Properties predicted by machine learning for possibly hypothetical materials (not calculations):

| Formula | Theory | Remark | Estimated optical band gap (Tauc) [eV] |
|---|---|---|---|
| a-Zr–Ta–Hf–O (12 at.% Zr, 11 at.% Ta, 8.5 at.% Hf and 68.5 at.% O) | ML-r²SCAN with HSE06's shift | a learned potential made the glass; this method failed a lab check | 4.9 |
| a-Ta–Zr–Ge–Te–O (11 at.% Ta, 8.5 at.% Zr, 8.5 at.% Ge, 3.5 at.% Te and 68.5 at.% O) | ML-r²SCAN with HSE06's shift | a learned potential made the glass; this method failed a lab check | 4.7 |
| amorphous Y43Mg27Hf23Si7 oxynitride with 34% N | ML-r²SCAN with HSE06's shift | a learned potential made the glass; this method failed a lab check | 3.7 |
| amorphous Sc60Nb22Si18 oxide | ML-r²SCAN with HSE06's shift | a learned potential made the glass; this method failed a lab check | 4.7 |
| a-Si–Ca–O–N (32.3 at.% Si, 9.1 at.% Ca, 28.7 at.% O and 29.9 at.% N) | ML-r²SCAN with HSE06's shift | a learned potential made the glass; this method failed a lab check | 5.1 |
| amorphous Si60Ta32Ti8 oxide | ML-r²SCAN with HSE06's shift | a learned potential made the glass; this method failed a lab check | 4.9 |
| amorphous Ge93Ta7 oxide | ML-r²SCAN with HSE06's shift | a learned potential made the glass; this method failed a lab check | 5.0 |
| a-Ti$_{30.3}$Zn$_{4.5}$O$_{65.2}$ | ML-r²SCAN with HSE06's shift | a learned potential made the glass; this method failed a lab check | 4.0 |